Properties predicted by machine learning for materials that may not exist

With ML-r²SCAN, we obtain for SrLaGe (Cmcm, orthorhombic) a Debye temperature θD of 211 K.